# A fitted model's guesses for materials that may not exist

Ca₂Y₂Zn₃Sn₄Au₂ (C2/m) was studied in ML-r2SCAN meta-GGA, where its plasma energy equals 2.4 eV.
Within ML-r2SCAN meta-GGA, Al₉S₅ (R3̄m) is found to have a plasma energy of 2.8 eV.